Estimates from a network trained on simulations for materials that may not exist (not simulated directly):

With ML-r2SCAN+rVV10 with HSE06 band edges, we obtain for magnesium (0001) on a zinc gallate (001) substrate a Schottky barrier to the conduction band of 0.05 eV.
With ML-r2SCAN+rVV10 with HSE06 band edges, we obtain for CuZn (110) on a lanthanum oxyorthosilicate (100) substrate a Schottky barrier to the conduction band of 2.75 eV.
With ML-r2SCAN+rVV10 with HSE06 band edges, we obtain for copper (001) on a calcium stannate (001) substrate a Schottky barrier to the conduction band of 0.78 eV.
Calculations on tungsten (110) on a tin dioxide (100) substrate with ML-r2SCAN+rVV10 with HSE06 band edges yield a Schottky barrier to the conduction band of -0.46 eV.
Calculations on palladium (001) on a strontium oxide (001) substrate with ML-r2SCAN+rVV10 with HSE06 band edges yield a Schottky barrier to the conduction band of 2.67 eV.
With ML-r2SCAN+rVV10 with HSE06 band edges, we obtain for sodium (110) on a β-gallia-structured gallium oxide (100) substrate a Schottky barrier to the conduction band of -0.23 eV.
Calculations on Ti(0001) on ZrO2(210) (polar orthorhombic hafnia structure) with ML-r2SCAN+rVV10 with HSE06 band edges yield a Schottky barrier to the conduction band of 1.04 eV.
Calculations on cadmium (0001) on a lanthanum aluminate (10−10) substrate with ML-r2SCAN+rVV10 with HSE06 band edges yield a Schottky barrier to the conduction band of 1.48 eV.
Calculations on titanium (0001) on a tetragonal zirconia-structured zirconia (101) substrate with ML-r2SCAN+rVV10 with HSE06 band edges yield a Schottky barrier to the conduction band of 1.14 eV.
Calculations on titanium nitride (001) on a Ti-terminated calcium titanate (010) substrate with ML-r2SCAN+rVV10 with HSE06 band edges yield a Schottky barrier to the conduction band of 0.15 eV.
With ML-r2SCAN+rVV10 with HSE06 band edges, we obtain for Cr(110) on CaF2(111) (fluorite structure) a Schottky barrier to the conduction band of 3.03 eV.
With ML-r2SCAN+rVV10 with HSE06 band edges, we obtain for rhenium (0001) on a sodium fluoride (110) substrate a Schottky barrier to the conduction band of 3.28 eV.
Calculations on scandium (0001) on a boron arsenide (110) substrate with ML-r2SCAN+rVV10 with HSE06 band edges yield a Schottky barrier to the conduction band of 1.39 eV.
Calculations on platinum (111) on a magnesium gallate (001) substrate with ML-r2SCAN+rVV10 with HSE06 band edges yield a Schottky barrier to the conduction band of 2.35 eV.
Calculations on lead (111) on a magnesium oxide (110) substrate with ML-r2SCAN+rVV10 with HSE06 band edges yield a Schottky barrier to the conduction band of 3.06 eV.
Calculations on thallium (0001) on a ZrO2-terminated barium zirconate (001) substrate with ML-r2SCAN+rVV10 with HSE06 band edges yield a Schottky barrier to the conduction band of 1.48 eV.